Surrogate-model predictions

According to ML-estimated HSE06, K on Hf's site next to interstitial O in monoclinic HfO2 has a fixed-charge binding energy (q = -5) of -0.35 eV.

According to estimated HSE06, the Al_Zr substitutional defect next to substitutional W on the Zr site in baddeleyite (ZrO2) has a binding energy of the pair in charge state -2 of -0.07 eV.